Estimated by a model fitted to DFT

At the ML-r2SCAN+rVV10 level, Zr<sub>3</sub>AlN(001) [Cmcm] on B<sub>13</sub>C<sub>2</sub>(01-12) [R-3m] shows a work of separation (WoS) of 4.14 J m⁻².
At the ML-r2SCAN+rVV10 level, MgWO<sub>4</sub>(110) [P2/c] on ZrO<sub>2</sub>(110) [Pca2<sub>1</sub>] shows a work of separation (WoS) of 2.93 J m⁻².
At the ML-r2SCAN+rVV10 level, YCu<sub>5</sub>(10-10) [P6/mmm] on MoP(10-10) [P-6m2] shows a work of separation (WoS) of 3.34 J m⁻².
At the ML-r2SCAN+rVV10 level, La<sub>2</sub>SiO<sub>5</sub>(100) [P2<sub>1</sub>/c] on Nb<sub>2</sub>O<sub>5</sub>(111) [C2/c] shows a work of separation (WoS) of 1.51 J m⁻².
At the ML-r2SCAN+rVV10 level, C2/m TaAs2(10-1) on P6/mmm SrPd5(10-10) shows a work of separation (WoS) of 2.58 J m⁻².
According to ML-r2SCAN+rVV10, W(111) [Im-3m] on ZnSb(001) [Pbca] (remark: this method failed a lab check: work of separation) has a work of separation (WoS) of 2.74 J m⁻².
According to ML-r2SCAN+rVV10, Nb(100) [Im-3m] on Cu(100) [Fm-3m] has a work of separation (WoS) of 3.25 J m⁻².
According to ML-r2SCAN+rVV10, TaS<sub>2</sub>(0001) [P6<sub>3</sub>/mmc] on Ni<sub>3</sub>N(11-21) [P6<sub>3</sub>22] has a work of separation (WoS) of 1.65 J m⁻².